Surrogate-model predictions

ML-predicted HSE06 predicts that a complex of S at an O site and a Te_O substitution in polar orthorhombic HfO2 has a neutral-state association energy of 0.58 eV. surrogate HSE06 gives the first-neighbour pair formed by Cu substituting for C and a vacancy left by a missing C atom in 4H-SiC (P63mc) a pair binding energy at total charge -2 of 2.34 eV.